Approximate values: calculated results with some random noise added.

System: an oxygen–scandium divacancy in cubic Sc₂O₃; functional: approximate HSE06 hybrid DFT; binding energy (neutral pair from neutral constituents, positive means attraction): 6.7 eV.
Approximate HSE06 hybrid DFT | a complex of Al incorporated on the Si sublattice and Al incorporated on the Si sublattice in ZrSiO₄ (I4₁/amd) | binding energy (neutral pair from neutral constituents, positive means attraction) | 0.8 eV
System: C on Al's site next to Zn on Al's site in alpha-Al2O3 (R-3c); functional: approximate HSE06 hybrid DFT; binding energy (neutral pair from neutral constituents, positive means attraction): 5.0 eV.
For the binding energy (neutral pair from neutral constituents, positive means attraction) of a complex of a vacant Sn site and H in an interstitial position in rutile SnO₂ (P4₂/mnm) (remark: the host may rearrange around v_Sn–H_i(0); v_Sn–H_i can rearrange into a lower defect; v_Sn(0) can rearrange into a lower defect; the host may rearrange around v_Sn(0); v_Sn can rearrange into a lower defect), approximate HSE06 hybrid DFT yields about 3.3 eV.
Within approximate HSE06 hybrid DFT, the binding energy (neutral pair from neutral constituents, positive means attraction) for a complex of Sn incorporated on the Ge sublattice and Sn incorporated on the Ge sublattice in zinc-blende SiGe (ordered alloy) (remark: Sn_Ge–Sn_Ge(0) can rearrange into a lower defect; Sn_Ge(0) can rearrange into a lower defect) comes to 0.20 eV.
The approximate HSE06 hybrid DFT functional places the binding energy (neutral pair from neutral constituents, positive means attraction) for B on Ga's site next to interstitial N in wurtzite GaN (P63mc) at 1.84 eV.
System: a complex of Be incorporated on the Ga sublattice and Ge incorporated on the Ga sublattice in wurtzite GaN; functional: approximate HSE06 hybrid DFT; binding energy (neutral pair from neutral constituents, positive means attraction): about 2.95 eV.
The binding energy (neutral pair from neutral constituents, positive means attraction) obtained with approximate HSE06 hybrid DFT for a complex of Sc incorporated on the Al sublattice and Si incorporated on the Al sublattice in wurtzite AlN is 0.72 eV.
For a complex of N incorporated on the O sublattice and Na in an interstitial position in α-quartz SiO₂ (P3₂21), the binding energy (neutral pair from neutral constituents, positive means attraction) expected from approximate HSE06 hybrid DFT is about 4.83 eV.
For the binding energy (neutral pair from neutral constituents, positive means attraction) for a complex of Al incorporated on the Ga sublattice and Hf incorporated on the In sublattice in InGaZnO₄ (P2/m, ordered alloy), the approximate HSE06 hybrid DFT value is 0.19 eV.
At the approximate HSE06 hybrid DFT level, the binding energy (neutral pair from neutral constituents, positive means attraction) for a complex of O incorporated on the As sublattice and a vacant Ga site in zinc-blende GaAs (remark: v_Ga can rearrange into a lower defect) is about 2.7 eV.
Result for a complex of Ag incorporated on the Zn sublattice and Na incorporated on the Zn sublattice in wurtzite ZnO (remark: a level of Na_Zn may be missing), approximate HSE06 hybrid DFT level, binding energy (neutral pair from neutral constituents, positive means attraction): 1.04 eV.
